In what follows, the ML-estimated Debye θ of DyBi1.76Ag0.222Pt0.518 (space group P4/nmm, No. 129) is taken as 210 K.

In what follows, the ML-estimated Debye θ of YOs3B2 is taken as 370 K.

In what follows, the ML-estimated Debye θ of NdGe2Pt2 is taken as 220 K.